README: all listed values are machine-learned estimates of what the stated method would give and should not be cited as calculations or measurements. Some random noise has been added.

Next is the Cu(001)/CoSi(110) (FeSi structure) stack with Cl at a coverage of 0.22 ML between the layers (remark: not checked against measurements), where ML-estimated r2SCAN puts the work of separation (relaxed, with the impurity staying on whichever surface gives the lower energy) at 0.7 J/m².
The ML-estimated HSE06 functional places the interstitial binding energy (relative to the existing neutral cluster and a distant neutral interstitial, positive if bound) for the complex formed when the B interstitial joins a monovacancy with two Se substituted in its first shell in germanium at 3.9 eV.
In the case of the Pt(001)/lithium niobate-type LiTaO3(10-10) junction incorporating H at a dose of 9.9e14 cm^-2 (remark: this method failed a lab check: a work of adhesion's change between two substrates), the relaxed work of separation from ML-estimated r2SCAN+rVV10 is about 0.7 J/m².
When C on the Ge sublattice at the Pd5In3/Ge(001) interface (remark: an idealized interface) is treated with ML-estimated r2SCAN, the interface segregation energy is about -0.3 eV.
The ML-estimated r2SCAN+rVV10 number for the film-substrate work of separation (including relaxation, with the impurity remaining on the surface where it is more stable) of a layer of Bi(0001) on a substrate of rock salt-type VC(001) with 1.1e15 Mn atoms per square centimetre sandwiched between them (remark: this method has passed no lab check, and failed one on pairs that react) is 2.31 J/m2.
For InP (F-43m) with one F atom in an interstitial position sitting right next to the C_i defect, ML-estimated HSE06 gives the binding energy (separated minus paired, all defects neutral) as 1.5 eV.
Turning to one As atom in place of a host O atom as a nearest neighbour of a single Ga vacancy in crystalline InGaZnO4, with Ga and Zn ordered in rows, the ML-estimated HSE06 pair stabilization energy (energy saved by combining two neutral defects into a neutral complex) amounts to about 6.4 eV.
The ML-estimated HSE06 value of the neutral-state binding energy for La substituting for Hf paired with one Ni atom in an interstitial position at nearest-neighbour distance in HfSiO4 (I41/amd) is 5.7 eV.
With ML-estimated r2SCAN, the bulk-to-interface transfer energy (dopant energy at the best interface site minus that in the semiconductor) for a substitutional As atom at the ZrGe2/SiGe(001) interface (remark: an idealized interface) is about -0.6 eV.
